# Machine-learning estimates for known or invented materials (not first-principles results)

Formula & Space group & Case & Method & Remark & Result \\
\hline
Sn$_{2}$MnNa$_{2}$S$_{6}$ & C2/m, no. 12 & - & ML-r2SCAN & - & electron effective mass 0.78 electron masses \\
W3Au on amorphous SiO2 & - & - & ML-r2SCAN & a learned potential made the glass; this method failed a lab check & effective work function 4.35 eV \\
GaAs(110)/LaPd$_{5}$ interface & - & - & ML-r2SCAN & - & interface energy -0.06 J/m² \\
Ti$_{2}$Ca$_{3}$O$_{6}$ & C2/m, no. 12 & - & ML-r2SCAN+U & - & bulk modulus 130 GPa \\
AlSb(110)/Ta$_{3}$B$_{4}$ interface & - & - & ML-r2SCAN with HSE06 band edges & this method failed a lab check & electron barrier 0.78 eV \\
(SiO$_{2}$)$_{0.798}$(Al$_{2}$O$_{3}$)$_{0.066}$(ZnO)$_{0.109}$(La$_{2}$O$_{3}$)$_{0.027}$ glass & - & - & ML-r2SCAN with HSE06's shift & a learned potential made the glass; this method failed a lab check & predicted Tauc gap 6.39 eV \\
Pb$_{3}$Na$_{6}$P$_{4}$S$_{16}$ & R3m, no. 160 & - & ML-r2SCAN & - & shear modulus 11.9 GPa \\
(SiO$_{2}$)$_{0.507}$(Sc$_{2}$O$_{3}$)$_{0.246}$(Ta$_{2}$O$_{5}$)$_{0.172}$(Al$_{2}$O$_{3}$)$_{0.075}$ glass & - & - & an ML model of a learned potential & - & density 4.17 g/cm³ \\
La3YSe6 & P21/c & - & ML-r2SCAN+rVV10 & - & formation energy -2.28 eV per atom \\
ZnWO4 & P-1 & - & ML-r2SCAN & - & hole mass 5.7 m_e \\
Co(0001) bonded to NaF(110) & - & - & ML-r2SCAN+rVV10 & this method failed a lab check & work of separation 0.61 J/m² \\
Fe(110) on CoSi(001) (FeSi structure) & - & - & ML-r2SCAN+rVV10 & this method failed a lab check & work of separation 4.13 J/m² \\
amorphous Sb18Ge8Se74 & - & - & ML-r2SCAN & a learned potential made the glass & static dielectric constant 15.2 \\
In2SbP & I-42d & P vacancy & ML-r2SCAN+rVV10 with HSE06 band edges & further charges may be stable & transition level above valence band (+1/0) 0.56 eV \\
Ba on CdZnTe2(001) & - & - & ML-r2SCAN & - & interface energy -3.92 J/m² \\
cubic Pd$_{13}$Te$_{3}$(111) on an orthorhombic YCuS$_{2}$(001) substrate & - & - & ML-r2SCAN+rVV10 & this method failed a lab check & work of separation 1.41 J/m² \\
Hf$_{4}$AgLaBa$_{2}$O$_{12}$ & Pm, no. 6 & (1 1 0)-oriented surface & ML-r2SCAN & - & surface energy 1.27 J/m² \\
CoLaGe$_{2}$ & Cmcm, no. 63 & (1 1 1)-oriented surface & ML-r2SCAN & - & adsorption energy of H by r2SCAN -0.41 eV \\
LaH$_{7}$C$_{7}$Br$_{4}$N$_{2}$ & Pc, no. 7 & - & ML-r2SCAN+rVV10 & - & predicted band gap 3.21 eV \\
Sr2CaAl6O12 & C2 & - & ML-r2SCAN & - & predicted band gap 4.72 eV \\
Au$_{2}$AgRhLa$_{4}$ & R$\bar{3}$m, no. 166 & (01$\bar{1}$2)-oriented surface & ML-r2SCAN & - & adsorption energy of O by r2SCAN -2.59 eV \\
rhombohedral LiTaO$_{3}$(11$\bar{2}$0) covered by cubic ZnTe(110) & - & - & ML-r2SCAN+rVV10 with HSE06 band edges & - & valence offset (film less substrate) 3.57 eV \\
amorphous Er$_{0.5}$La$_{0.5}$O$_{0.91}$N$_{0.39}$ on 4H-SiC & - & - & ML-r2SCAN with hybrid band edges & a learned potential made the glass; this method failed a lab check; 4f levels left out & electron barrier -0.29 eV \\
In$_{31}$Ge$_{49}$Se$_{20}$ glass (at.%) & - & - & ML-r2SCAN & a learned potential made the glass & static dielectric constant 26.7 \\